Task: estimate the ML-r²SCAN+rVV10 result for Bi2Se2S (space group R3m).
Answer: elastic modulus c12 27 GPa

Q: What does ML-r²SCAN+U give for K2NaMoF6 (space group Fm-3m)?
A: The elastic modulus c12 is 19 GPa.

Task: estimate the ML-DFT-r2SCAN result for Mn6ZnFe7Ge4C3 (space group Cm).
Answer: elastic modulus c12 80 GPa

Q: What does ML-DFT-r2SCAN give for Cs3LaBi2 (space group P-3m1)?
A: The elastic modulus c12 is 12 GPa.

Q: What does ML-DFT-r2SCAN give for Co32Pd40RuRh7 (space group P4/mmm)?
A: The elastic modulus c12 is 110 GPa.

Q: What does ML-DFT-r2SCAN give for SrCaAuN (space group Cmcm)?
A: The elastic modulus c12 is 31 GPa.

Task: estimate the ML-DFT-r2SCAN result for beta-YF3-type LuF3.
Answer: elastic modulus c12 88 GPa

Task: estimate the ML-DFT-r2SCAN result for Sr8LaIn2 (space group C2/m).
Answer: elastic modulus c12 12 GPa

Q: What does ML-DFT-r2SCAN give for Cu5Ni10BP2 (space group Cmmm)?
A: The elastic modulus c12 is 158 GPa.

Q: What does ML-r²SCAN+U give for CaPdTeO6 (space group P312)?
A: The elastic modulus c12 is 110 GPa.

Q: What does ML-r²SCAN+rVV10 give for MgGa2Se4 (space group Pnnm)?
A: The elastic modulus c12 is 26 GPa.

Task: estimate the ML-DFT-r2SCAN result for Pt2AuB (space group P63/mmc).
Answer: elastic modulus c12 176 GPa

Q: What does ML-DFT-r2SCAN give for Mn4Ni9Hg8Pd5W (space group P-3m1)?
A: The elastic modulus c12 is 106 GPa.

Q: What does ML-DFT-r2SCAN give for LiHoZnPdRh3 (space group I212121)?
A: The elastic modulus c12 is 113 GPa.

Task: estimate the ML-DFT-r2SCAN result for V8W2Ru (space group C2/m).
Answer: elastic modulus c12 176 GPa

Q: What does ML-r²SCAN+rVV10 give for Y4Te7 (space group P-42m)?
A: The elastic modulus c12 is 42 GPa.

Q: What does ML-DFT-r2SCAN give for Ca4Mg3Hg2Pd4 (space group Amm2)?
A: The elastic modulus c12 is 45 GPa.

Task: estimate the ML-DFT-r2SCAN result for Tb2SiO4Se (space group P42).
Answer: elastic modulus c12 78 GPa

Task: estimate the ML-DFT-r2SCAN result for Ca6CuZn5 (space group Cmmm).
Answer: elastic modulus c12 10 GPa

Task: estimate the ML-DFT-r2SCAN result for W3GaRa (space group Cmcm).
Answer: elastic modulus c12 51 GPa

Task: estimate the ML-DFT-r2SCAN result for CaMnRu11 (space group C2/m).
Answer: elastic modulus c12 147 GPa

Q: What does ML-r²SCAN+rVV10 give for MgAlSe2S (space group C2/m)?
A: The elastic modulus c12 is 28 GPa.

Task: estimate the ML-DFT-r2SCAN result for Sr5Sn2Ge (space group I4/mcm).
Answer: elastic modulus c12 17 GPa

Q: What does ML-DFT-r2SCAN give for NbO (space group P63/mmc)?
A: The elastic modulus c12 is 154 GPa.